Machine-learning estimates, not calculations

{"compound": "InGaZnO4", "space_group": "P2/m", "system": "magnesium–tungsten complex (Mg_Zn–W_Zn), modeled as an ordered alloy", "method": "estimated HSE06", "remark": "shallow levels aren't counted", "transition level above valence band (+3/+2) [eV]": 2.08}
{"compound": "Si", "system": "antimony–cobalt complex (Sb_Si–Co_i)", "method": "ML-predicted HSE06", "binding energy (positive if they attract) (Fermi level at the valence band's top) [eV]": -0.46}
{"compound": "hexagonal BN", "system": "Ru_i diffusion, net charge 0", "method": "estimated r²SCAN", "migration barrier [eV]": 0.37}
{"compound": "beta-Si3N4", "system": "boron–phosphorus complex (B_Si–P_N)", "method": "surrogate HSE06", "binding energy (positive if they attract) (between neutral defects) [eV]": 1.98}
{"compound": "α-quartz SiO2", "system": "copper–tellurium complex (Cu_Si–Te_O)", "method": "ML-predicted HSE06", "remark": "shallow levels aren't counted", "transition level above valence band (0/-1) [eV]": 2.91}
{"compound": "fluorite-type NiSi2", "system": "diffusion of nickel-site silver via nickel vacancies", "method": "estimated r²SCAN", "migration barrier [eV]": 3.57}
{"compound": "bixbyite In2O3", "space_group": "Ia-3", "system": "titanium–iron complex (Ti_In–Fe_i)", "method": "ML-estimated HSE06", "binding energy (positive if they attract) (Ti_In(+1) + Fe_i(+2) → Ti_In–Fe_i(+3)) [eV]": -0.42}
{"compound": "monoclinic ZrO2", "space_group": "P21/c", "system": "Ba on Zr's site next to Hf on Zr's site", "method": "ML-HSE06", "binding energy (positive if they attract) (Ba_Zr(+1) + Hf_Zr(0) → Ba_Zr–Hf_Zr(+1)) [eV]": 0}
{"compound": "C", "space_group": "Fd-3m", "system": "germanium–strontium complex (Ge_C–Sr_C)", "method": "ML-estimated HSE06", "binding energy (positive if they attract) (between neutral defects) [eV]": 2.11}
{"compound": "β-Ga2O3", "space_group": "C2/m", "system": "C on O's site next to Ge on Ga's site", "method": "surrogate HSE06", "remark": "shallow levels aren't counted", "transition level above valence band (+1/0) [eV]": 3.14}
{"compound": "4H-SiC", "space_group": "P6_3mc", "system": "beryllium–zinc complex (Be_Si–Zn_C)", "method": "ML-predicted HSE06", "binding energy (positive if they attract) (Be_Si(0) + Zn_C(+2) → Be_Si–Zn_C(+2)) [eV]": 3.01}
{"compound": "HfO2", "space_group": "Pca21", "system": "Mn on Hf's site next to interstitial Li", "method": "estimated HSE06", "remark": "shallow levels aren't counted", "transition level above valence band (-1/-2) [eV]": 4.55}
{"compound": "C-type Sc2O3", "system": "molybdenum–manganese complex (Mo_Sc–Mn_i)", "method": "ML-estimated HSE06", "remark": "shallow levels aren't counted", "transition level above valence band (+3/+2) [eV]": 2.36}
{"compound": "ZnTe", "system": "lutetium–tin complex (Lu_Zn–Sn_Zn)", "method": "ML-HSE06", "binding energy (positive if they attract) (Lu_Zn(+1) + Sn_Zn(0) → Lu_Zn–Sn_Zn(+1)) [eV]": 0.2}
{"compound": "GaAs", "system": "strontium–fluorine complex (Sr_Ga–F_i)", "method": "estimated HSE06", "binding energy (positive if they attract) (Sr_Ga(-1) + F_i(-1) → Sr_Ga–F_i(-2)) [eV]": 0.2}
{"compound": "zinc-blende Si0.5Ge0.5", "system": "antimony–sodium complex (Sb_Ge–Na_i), modeled as an ordered alloy", "method": "estimated HSE06", "binding energy (positive if they attract) (Fermi level at mid-gap) [eV]": -0.29}
{"compound": "sapphire (Al2O3)", "system": "gallium–sulfur complex (Ga_Al–S_O)", "method": "ML-estimated HSE06", "remark": "shallow levels aren't counted", "transition level below conduction band (+4/+2) [eV]": 7.5}
{"compound": "ZnSe", "system": "zirconium–chromium complex (Zr_Zn–Cr_i)", "method": "surrogate HSE06", "remark": "shallow levels aren't counted", "transition level above valence band (+2/+1) [eV]": 1.7}
{"compound": "GaN", "system": "sulfur–oxygen complex (S_N–O_i)", "method": "ML-predicted HSE06", "binding energy (positive if they attract) (between neutral defects) [eV]": 0.73}
{"compound": "rutile SnO2", "space_group": "P4_2/mnm", "system": "calcium–tellurium complex (Ca_Sn–Te_O)", "method": "ML-estimated HSE06", "binding energy (positive if they attract) (Ca_Sn(0) + Te_O(+2) → Ca_Sn–Te_O(+2)) [eV]": 3.96}
{"compound": "MgO", "system": "beryllium–sodium complex (Be_Mg–Na_Mg)", "method": "ML-predicted HSE06", "binding energy (positive if they attract) (Be_Mg(+1) + Na_Mg(-1) → Be_Mg–Na_Mg(0)) [eV]": 0.83}
{"compound": "Ge", "system": "Ni_i diffusion, singly positive", "method": "ML-r²SCAN", "migration barrier [eV]": 0.14}
{"compound": "ordered zinc-blende In0.5Ga0.5As", "system": "W_i diffusion, singly positive", "method": "ML-predicted r²SCAN", "migration barrier [eV]": 0.81}
{"compound": "cubic BAs", "space_group": "F-43m", "system": "oxygen–nitrogen complex (O_As–N_i)", "method": "estimated HSE06", "binding energy (positive if they attract) (Fermi level at mid-gap) [eV]": 2.28}
{"compound": "Cu2O", "space_group": "Pn-3m", "system": "La on Cu's site next to interstitial Na", "method": "ML-HSE06", "binding energy (positive if they attract) (La_Cu(+1) + Na_i(+1) → La_Cu–Na_i(+2)) [eV]": -0.41}
{"compound": "tetragonal SnO", "system": "S_i diffusion, doubly positive", "method": "ML-predicted r²SCAN", "migration barrier [eV]": 1.13}
{"compound": "rutile GeO2", "system": "copper–magnesium complex (Cu_Ge–Mg_Ge)", "method": "ML-estimated HSE06", "remark": "shallow levels aren't counted", "transition level below conduction band (+1/0) [eV]": 3.56}
{"compound": "Al", "space_group": "Fm-3m", "system": "Ti migration by the vacancy mechanism, fcc, on Al's site, paired with a vacancy of Al", "method": "ML-r²SCAN", "migration barrier [eV]": 1.52}
{"compound": "ZnO", "system": "beryllium–gallium complex (Be_Zn–Ga_O)", "method": "estimated HSE06", "binding energy (positive if they attract) (Be_Zn(0) + Ga_O(+3) → Be_Zn–Ga_O(+3)) [eV]": 1.26}
{"compound": "cubic Y2O3", "space_group": "Ia-3", "system": "Ga on Y's site next to Hf on Y's site", "method": "ML-estimated HSE06", "binding energy (positive if they attract) (Ga_Y(0) + Hf_Y(+1) → Ga_Y–Hf_Y(+1)) [eV]": 0.21}
{"compound": "InP", "system": "arsenic–calcium complex (As_P–Ca_In)", "method": "surrogate HSE06", "binding energy (positive if they attract) (As_P(0) + Ca_In(-1) + h⁺ → As_P–Ca_In(0)) [eV]": 0.18}
{"compound": "wurtzite BeO", "system": "diffusion of beryllium-site yttrium via beryllium vacancies, singly negative", "method": "ML-estimated r²SCAN", "migration barrier [eV]": 2.47}